Machine-learning estimates for possibly hypothetical materials (not simulated directly):

Crystal & Symmetry & Theory & Size of the spin polarisation at Fermi level [%] \\
\hline
Sr$_{2}$Cr$_{2}$Ni$_{2}$As$_{2}$F$_{7}$ & P4$_{2}$/nmc & ML-r2SCAN+rVV10 & 2.0 \\